Q: What does ML-r2SCAN on a learned potential's paths give for migration of the Mg vacancy in magnesium oxide (Mg₂₉O₂₈) (#123) (ion charge: 1, path: the easiest)?
A: The migration barrier is 1.64 eV.

Q: What does ML-r2SCAN on a learned potential's paths give for Ti hopping between interstitial positions in titanium tin oxide (Ti₂Sn₃O₁₀) (#35) (ion charge: 2, path: the easiest)?
A: The migration barrier is 1.67 eV.

Q: What does ML-r2SCAN on a learned potential's paths give for migration of the C vacancy in lanthanum carbide (LaC₉) (#29) (path: the easiest)?
A: The migration barrier is 1.31 eV.

Q: What does ML-HSE06 on a learned potential's paths give for O migration by the vacancy mechanism in GaSnTaO6 (P-31c) (charge: -2, path: the easiest)?
A: The migration barrier is 1.37 eV.

Q: What does ML-r2SCAN on a learned potential's paths give for Ge migration by the vacancy mechanism in SrHf2Zn4Si3Ge (Amm2) (path: the easiest)?
A: The migration barrier is 1.55 eV.

Q: What does ML-r2SCAN on a learned potential's paths give for Mg hopping between interstitial positions in lutetium magnesium nickel oxide (LuMg₃Ni₂O₆) (#12) (ion charge: 1, path: the easiest)?
A: The migration barrier is 0.87 eV.

Q: What does ML-r2SCAN on a learned potential's paths give for Cu migration by the interstitial mechanism in CuScAlO4 (P2/c) (charge: 2, path: the easiest)?
A: The migration barrier is 0.46 eV.

Task: estimate the ML-r2SCAN on a learned potential's paths result for migration of the vanadium vacancy in MgV₃₂Co₈Bi₃ intermetallic (#59) (path: the easiest).
Answer: migration barrier 0.92 eV

Task: estimate the ML-HSE06 on a learned potential's paths result for migration of the O vacancy in barium cerium titanium oxide (Ba₂CeTiO₆) (#12) (ion charge: -2, path: the easiest).
Answer: migration barrier 0.45 eV

Q: What does ML-HSE06 on a learned potential's paths give for migration of the Sr vacancy in strontium cobalt titanium oxide (Sr₂CoTi₂O₇) (#113) (ion charge: 2, path: the easiest)?
A: The migration barrier is 1.59 eV.

Q: What does ML-r2SCAN on a learned potential's paths give for Si hopping between interstitial positions in scandium iron copper silicide (ScFeCuSi₂) (#119) (path: the easiest)?
A: The migration barrier is 0.68 eV.

Q: What does ML-r2SCAN+rVV10 on a learned potential's paths give for migration of the Na vacancy in NaAlFeCoTe₄ (#119) (ion charge: 1, path: the easiest)?
A: The migration barrier is 0.50 eV.

Task: estimate the ML-r2SCAN on a learned potential's paths result for migration of the O vacancy in strontium cadmium hafnium oxide (SrCdHf₂O₆) (#26) (ion charge: -2, path: the easiest).
Answer: migration barrier 0.63 eV

Q: What does ML-r2SCAN+rVV10 on a learned potential's paths give for Mg migration by the vacancy mechanism in Ba2MgSb2 (Cmc21) (charge: 2, path: the easiest)?
A: The migration barrier is 1.13 eV.

Task: estimate the ML-r2SCAN+rVV10 on a learned potential's paths result for migration of the S vacancy in silver cadmium sulfide (Ag₂₂Cd₁₇S₈) (#115) (path: the easiest).
Answer: migration barrier 1.73 eV